Estimated by a model fitted to DFT

compound  functional  remark  result
trigonal PtSe2(0001)/monoclinic NbTe2(20-1) junction  estimated r2SCAN+rVV10  -  work of separation (WoS) 0.41 J/m^2
hexagonal NbSi2(10-10)/hexagonal Ru7B3(11-20) junction  estimated r2SCAN+rVV10  -  work of separation (WoS) 4.9 J/m^2
tetragonal Pb2ZrTiO6(100) [perovskite (110)]/tetragonal SnO2(100) junction  estimated r2SCAN+rVV10  -  work of separation (WoS) 2.3 J/m^2
cubic LuS(100)/NaCl-type ThGe(100) junction  estimated r2SCAN+rVV10  -  work of separation (WoS) 1.3 J/m^2
tetragonal TaMoN(001)/monoclinic Nb2Se(100) junction  estimated r2SCAN+rVV10  -  work of separation (WoS) 1.57 J/m^2
F-43m BP(110) on P63/mmc BaAgP(0001)  estimated r2SCAN+rVV10  -  work of separation (WoS) 0.8 J/m^2
tetragonal NbAs(001)/hexagonal MoN(10-10) junction  estimated r2SCAN+rVV10  -  work of separation (WoS) 3.72 J/m^2
FeB-type ZrGe(001)/trigonal CaZn2P2(0001) junction  estimated r2SCAN+rVV10  this method failed a lab check: work of separation  work of separation (WoS) 1.66 J/m^2
C2 Ni5Ge3(100) on Fm-3m PtIn2(110)  estimated r2SCAN+rVV10  -  work of separation (WoS) 2.49 J/m^2
β′-TaRu(101)/orthorhombic Ru5Si3(010) junction  estimated r2SCAN+rVV10  -  work of separation (WoS) 4.71 J/m^2
cubic YPd3(100)/orthorhombic Cr3C2(100) junction  estimated r2SCAN+rVV10  -  work of separation (WoS) 3.86 J/m^2
bcc Ta(110)/cubic C(110) junction  estimated r2SCAN+rVV10  this method failed a lab check: work of separation  work of separation (WoS) 6.05 J/m^2
P63/mmc Ta4AlC3(0001) on R-3c LaAlO3(01-12)  estimated r2SCAN+rVV10  this method failed a lab check: work of separation  work of separation (WoS) 1.63 J/m^2
tetragonal TaP(001)/monoclinic HgCdO2(100) junction  estimated r2SCAN+rVV10  this method failed a lab check: work of separation  work of separation (WoS) 3.81 J/m^2
Pnma TiSi(210) on Pnma Ca2Si(001)  estimated r2SCAN+rVV10  this method failed a lab check: work of separation  work of separation (WoS) 1.45 J/m^2
hexagonal Mo2GaC(10-10)/rock-salt NaI(100) junction  estimated r2SCAN+rVV10  this method failed a lab check: work of separation  work of separation (WoS) 0.41 J/m^2
cubic CoGa(110)/tetragonal TaP(001) junction  estimated r2SCAN+rVV10  -  work of separation (WoS) 4.34 J/m^2
cubic ZrB12(100)/TiSi2(010) (Cmcm) junction  estimated r2SCAN+rVV10  -  work of separation (WoS) 4.11 J/m^2
CrB-type NiB(010)/orthorhombic Ba3P4(110) junction  estimated r2SCAN+rVV10  this method failed a lab check: work of separation  work of separation (WoS) 1.23 J/m^2
body-centered tetragonal In(001)/rhombohedral MoS2(0001) junction  estimated r2SCAN+rVV10  this method failed a lab check: work of separation  work of separation (WoS) 0.39 J/m^2
Zr(0001)–ScPO4(100) interface  estimated r2SCAN+rVV10  this method failed a lab check: a work of adhesion's change between two substrates  interfacial cleavage energy 1.38 J/m^2
cubic TiNiSn(110)/PbFCl-type CaHBr(001) junction  estimated r2SCAN+rVV10  -  work of separation (WoS) 0.27 J/m^2
cubic Ir(111)/monoclinic TaSe3(10-1) junction  estimated r2SCAN+rVV10  -  work of separation (WoS) 1.01 J/m^2
orthorhombic LaOS(201)/cubic ZnGa2O4(100) junction  estimated r2SCAN+rVV10  -  work of separation (WoS) 1.88 J/m^2
γ′-Cu3Al(001)/L12 CuAu3(111) junction  estimated r2SCAN+rVV10  -  work of separation (WoS) 2.78 J/m^2
Pm-3m PdCu3(100) on F-43m YPtSb(110)  estimated r2SCAN+rVV10  this method failed a lab check: work of separation  work of separation (WoS) 2.57 J/m^2
hexagonal NbN(10-12)/bcc Cs(100) junction  estimated r2SCAN+rVV10  -  work of separation (WoS) 0.99 J/m^2
hexagonal Dy(0001)/monoclinic Ta2O5(100) junction  estimated r2SCAN+rVV10  this method failed a lab check: work of separation  work of separation (WoS) 2.61 J/m^2
tetragonal Sr2Nb5O9(001)/rhombohedral KYS2(0001) junction  estimated r2SCAN+rVV10  this method failed a lab check: work of separation  work of separation (WoS) 0.4 J/m^2
Pm-3m TbHg(110) on P2/c ScNbO4(010)  estimated r2SCAN+rVV10  this method failed a lab check: work of separation  work of separation (WoS) 1.58 J/m^2
I4/mcm Mo5Si3(110) on Fm-3m K2SiF6(110)  estimated r2SCAN+rVV10  this method failed a lab check: work of separation  work of separation (WoS) 0.43 J/m^2
cubic LuPd(110)/rock-salt ErAs(100) junction  estimated r2SCAN+rVV10  -  work of separation (WoS) 1.7 J/m^2